Estimated by a model fitted to DFT

Calculations on a C interstitial beside a N atom occupying an O site in rutile SnO2 with ML-estimated HSE06 yield a binding energy when E_F lies at mid-gap of 2.29 eV.
Calculations on Li at a site normally held by Hf and W at a site normally held by Hf side by side in polar orthorhombic HfO2 with ML-HSE06 yield a defect-pair binding energy for Li_Hf(-3) + W_Hf(-1) → Li_Hf–W_Hf(-4) of -0.27 eV.